* CsAsH2Cl8 (P-1): ML-HSE06 estimated bandgap 3.17 eV
* Mg$_{2}$Mn$_{9}$B$_{7}$ClO$_{21}$ (F$\bar{4}$3c, No. 219): ML-r2SCAN+U, with HSE06's ε∞ total (electronic + ionic) dielectric constant 9.5
* Fe$_{2}$RhCr$_{2}$(105) slab (I4/mmm, No. 139): ML-r2SCAN WF 4.62 eV
* Li$_{2}$PbGeTe$_{4}$ (I$\bar{4}$2m, No. 121): ML-r2SCAN+rVV10 B$_{0}$ 28.6 GPa
* C$_{9}$H$_{10}$O$_{3}$(112) slab (P2$_{1}$, No. 4): an ML model of the study of adsorption in HSE06 (starting from r2SCAN's structures) ΔE$_{ads}$(OH) at the HSE06 level 1.38 eV
* CaHBr homobilayer: ML-r2SCAN+rVV10 (remark: this method failed a lab check) work of adhesion 0.278 J/m²
* Mn$_{5}$V$_{2}$ (Immm, No. 71): ML-r2SCAN B$_{0}$ 81 GPa
* BaYCuSe$_{3}$ (Pnma, No. 62): ML-r2SCAN hole effective mass 0.94 m_e
* CaPd$_{6}$Ir$_{6}$ (Immm, No. 71): ML-r2SCAN estimated bandgap 0.00 eV
* Zr$_{2}$MoO$_{7}$ (P4/mbm, No. 127), O vacancy (V$_{\mathrm{O}}$) diffusion, ion charge: -2, path: the easiest: ML-HSE06 on a learned potential's paths migration energy 0.71 eV
* ScSiTe$_{3}$ (P$\bar{3}$1m, No. 162), N replacing Te (NTe), in the growth that favours it most: ML-r2SCAN+rVV10 with HSE06 band edges (remark: further charges may be stable) formation energy (E$_{F}$ = E$_{g}$/2) 2.54 eV
* MgZrN2 (R-3m), Ce on Zr's site: ML-HSE06 (remark: further charges may be stable) trap level E$_{t}$ − E$_{v}$ (+1/0) 0.02 eV